A fitted model's guesses for materials that may not exist (not calculations)

Calculations on the β-(AlxGa1−x)2O3 (x = 0.375)/β-AlInxGa1−xO3 (x = 0.5) heterojunction, (001) orientation, at the in-plane lattice constant of β-Al1.5In0.5O3 with an ML model of a dielectric-dependent hybrid with spin–orbit coupling (remark: this method failed a lab check) yield a hole barrier from the first layer into the second of -0.10 eV.